Estimates for ideal, clean interfaces

cubic Yb(110) on a cubic Mg2Si(110) substrate | ML-predicted r²SCAN+rVV10 (remark: this method failed a lab check: work of separation) | work of separation 1.52 J/m²
rhombohedral InF3(10-14) on a cubic C(100) substrate | ML-predicted r²SCAN+rVV10 | work of separation 2.18 J/m²